Rough figures, taken from calculations and perturbed at random

[approximate DFT-HSE06] 4H-silicon carbide, complex of Ga on the Si site and Ga on the Si site (GaSi–GaSi): Eb (isolated defects minus complex) for Ga_{Si}[1−] + Ga_{Si}[1−] ⇌ (Ga_{Si}–Ga_{Si})[2−] = -0.8 eV
[approximate DFT-HSE06] monoclinic hafnia (P21/c), complex of Sc on the Hf site and a Cu interstitial defect (Sc_{Hf}–Cu_{i}): Eb (isolated defects minus complex) for Sc_{Hf}[1−] + Cu_{i}[1−] ⇌ (Sc_{Hf}–Cu_{i})[2−] = 0.14 eV
[approximate DFT-HSE06] beta-silicon nitride, complex of Ge on the Si site and a H interstitial defect (Ge_{Si}–H_{i}): Eb (isolated defects minus complex) for EF at the VBM = 0.22 eV
[approximate DFT-HSE06] alpha-quartz SiO2 (P3221), interstitial O next to interstitial O: Eb (isolated defects minus complex) for O_{i}[0] + O_{i}[1+] ⇌ (O_{i}–O_{i})[1+] = 1.87 eV
[approximate DFT-HSE06] wurtzite GaN (P63mc), C on N's site next to Zn on Ga's site: Eb (isolated defects minus complex) for C_{N}[1−] + Zn_{Ga}[1−] ⇌ (C_{N}–Zn_{Ga})[2−] = -0.67 eV
[approximate DFT-HSE06] beta-gallium(III) oxide (C2/m), complex of Ca on the Ga site and Cl on the O site (CaGa–ClO): Eb (isolated defects minus complex) for Ca_{Ga}[0] + Cl_{O}[1+] ⇌ (Ca_{Ga}–Cl_{O})[1+] = -0.37 eV
[approximate DFT-HSE06] cubic yttria, complex of N on the O site and an O vacancy defect (NO–VO) (remark: N_O–v_O(+5) may not be converged): Eb (isolated defects minus complex) for N_{O}[3+] + Vac_{O}[2+] ⇌ (N_{O}–Vac_{O})[5+] = -1.48 eV
[approximate DFT-HSE06] MgO (magnesium oxide) (Fm-3m), complex of Li on the Mg site and Ti on the Mg site (LiMg–TiMg): Eb (isolated defects minus complex) for Li_{Mg}[1−] + Ti_{Mg}[0] ⇌ (Li_{Mg}–Ti_{Mg})[1−] = 0.24 eV
[approximate DFT-HSE06] monoclinic zirconium dioxide (P21/c), complex of Si on the Zr site and a H interstitial defect (Si_{Zr}–H_{i}): Eb (isolated defects minus complex) for Fermi level at the host's own trapped hole's level = 0.52 eV
[approximate DFT-HSE06] CaF2 (calcium fluoride) (Fm-3m), complex of O on the F site and O on the F site (OF–OF): Eb (isolated defects minus complex) for EF at the CBM = -0.68 eV
[approximate DFT-HSE06] zinc-blende cadmium telluride, complex of a Cd vacancy defect and a Te vacancy defect (VCd–VTe): Eb (isolated defects minus complex) for Vac_{Cd}[0] + Vac_{Te}[2+] ⇌ (Vac_{Cd}–Vac_{Te})[2+] = 0.32 eV
[approximate DFT-HSE06] 2H-tungsten diselenide, complex of P on the Se site and Re on the W site (PSe–ReW) (remark: the donor level of Re_W is probably too deep): Eb (isolated defects minus complex) for P_{Se}[1−] + Re_{W}[1+] ⇌ (P_{Se}–Re_{W})[0] = 0.61 eV
[approximate DFT-HSE06] silicon-I, complex of substitutional Pt and a C interstitial defect (Pt_{Si}–C_{i}) (remark: Pt_Si–C_i can rearrange into a lower defect): Eb (isolated defects minus complex) for Pt_{Si}[1+] + C_{i}[0] ⇌ (Pt_{Si}–C_{i})[1+] = 1.09 eV
[approximate DFT-HSE06] cubic diamond (carbon), complex of substitutional B and substitutional Si (BC–SiC): Eb (isolated defects minus complex) for neutral defects = 0.36 eV
[approximate DFT-HSE06] HfZrO4 (Pc), Y on Zr's site next to interstitial H, an ordered alloy: Eb (isolated defects minus complex) for Y_{Zr}[1−] + H_{i}[1−] ⇌ (Y_{Zr}–H_{i})[2−] = -0.29 eV
[approximate DFT-HSE06] α-tin monoxide, complex of In on the Sn site and In on the Sn site (InSn–InSn): Eb (isolated defects minus complex) for In_{Sn}[1−] + In_{Sn}[1−] + h⁺ ⇌ (In_{Sn}–In_{Sn})[1−] = 0.13 eV
[approximate DFT-HSE06] hexagonal lanthana, complex of a H interstitial defect and interstitial O (H_{i}–O_{i}): Eb (isolated defects minus complex) for H_{i}[1+] + O_{i}[1+] ⇌ (H_{i}–O_{i})[2+] = 0.15 eV
[approximate DFT-HSE06] diamond-cubic germanium, complex of substitutional C and a H interstitial defect (C_{Ge}–H_{i}): Eb (isolated defects minus complex) for EF at midgap = 1.34 eV
[approximate DFT-HSE06] 2H-aluminum nitride, complex of Mg on the Al site and an Al vacancy defect (MgAl–VAl) (remark: Mg_Al–v_Al(+2) can rearrange into a lower defect; the host may rearrange around Mg_Al–v_Al(+2); Mg_Al–v_Al can rearrange into a lower defect; v_Al can rearrange into a lower defect): Eb (isolated defects minus complex) for Mg_{Al}[0] + Vac_{Al}[1+] + h⁺ ⇌ (Mg_{Al}–Vac_{Al})[2+] = 0.53 eV
[approximate DFT-HSE06] Si2N2O (disilicon dinitride oxide) (Cmc21), complex of an O vacancy defect and an O vacancy defect (VO–VO): Eb (isolated defects minus complex) for Vac_{O}[0] + Vac_{O}[0] ⇌ (Vac_{O}–Vac_{O})[0] = 0.11 eV
[approximate DFT-HSE06] CuAu-I ordered InGaAs2, complex of C on the As site and a H interstitial defect (C_{As}–H_{i}), modeled as an ordered alloy: Eb (isolated defects minus complex) for C_{As}[1−] + H_{i}[1+] ⇌ (C_{As}–H_{i})[0] = 1.66 eV
[approximate DFT-HSE06] alpha-aluminum oxide, complex of F on the O site and an Al vacancy defect (FO–VAl) (remark: v_Al can rearrange into a lower defect): Eb (isolated defects minus complex) for F_{O}[1+] + Vac_{Al}[2−] ⇌ (F_{O}–Vac_{Al})[1−] = 1.9 eV
[approximate DFT-HSE06] zinc-blende indium phosphide, complex of Cd on the In site and Si on the In site (CdIn–SiIn): Eb (isolated defects minus complex) for neutral defects = 1.95 eV
[approximate DFT-HSE06] zinc-blende gallium arsenide (F-43m), complex of antisite As on the Ga sublattice and Be on the Ga site (AsGa–BeGa): Eb (isolated defects minus complex) for neutral defects = 0.79 eV